Estimates, from a fitted model

For each compound: ML-estimated mean atomic volume [Å³]; ML-estimated Debye temperature [kelvins]
LaRhMg4Si2, 20.3 379
Sc2TeO2, 16.43 376
MnCuTe2BrO6, 15.97 246
Eu2Si8Ru7, 15.68 377
TmSc4GaPt9, 16.75 264
CsCoGeSe3, 29.2 162
Cs2SnSO6, 18.05 249
tetragonal CoSi4Mn (#140), 12.82 654
orthorhombic CaTi0.75Si0.25O3 (#62), 11.00 659
Hf3AuC, 17.24 293
BaLaTa2BO9, 13.74 371
Mg2CoH20N2O6F8, 8.57 445
Au2Cs2NaNdO6, 18.80 218
TlGa10S16, 22.2 284
Bi6Br3O7F, 18.67 189
P4PbAu6Cl6, 23.1 140
CeCrGa3, 18.64 287
LiSiWO6 (C2/c), 11.27 472
LaScGe, 25.6 286
LiCrC2O4F, 12.23 434
Cs3Cr3VNO9, 17.08 297
MnNa2Sn2C6S12, 23.3 202
YHoGe2O7, 13.23 434
As5S5Br, 26.2 171